Approximate values: calculated results with some random noise added.

For the ΔE_c (top layer relative to the bottom layer) of Mo0.25W0.75Se2 on PtSeS, approximate r²SCAN+rVV10 with HSE06 band edges yields 1.0 eV.
For a system consisting of the interface of β-Ga1.75Al0.25O3 with β-In0.25Al0.75GaO3, (010) orientation, at the in-plane lattice constant of β-Ga2O3 (remark: this method failed a lab check: barrier for holes), the approximate dielectric-dependent hybrid + SOC ΔE_v (first layer relative to the second layer) is about 0.0 eV.
For the energy of segregation per defect of Cu Σ7(123) GB + S_i (site 1) + S_i (site 2), approximate r2SCAN meta-GGA yields -1.37 eV.
For the complex binding energy (v_Ge^0 + v_Si^+1 → (v_Ge-v_Si)^+1, isolated defects minus complex) of the vacancy-vacancy pair (VGe–VSi) in zinc-blende Si0.5Ge0.5 (F-43m, ordered alloy structure) (remark: v_Ge–v_Si can rearrange into a lower defect; v_Ge(0) can rearrange into a lower defect), approximate HSE06 hybrid DFT yields 1.88 eV.
